Surrogate-model predictions for possibly hypothetical materials.

ML-r2SCAN+rVV10 run on a-(BaO)0.87(SiO2)0.13 (remark: a learned potential made the glass) finished: Young's modulus = 39.9 GPa
ML-r2SCAN+rVV10 run on a-Bi0.89Ti0.11O1.23N0.217 (remark: a learned potential made the glass) finished: Young's modulus = 48.4 GPa